Neural-network predictions (not simulated directly)

[ML-r2SCAN meta-GGA] LaAlSi in Im-3: cohesive energy = 4.72 eV/atom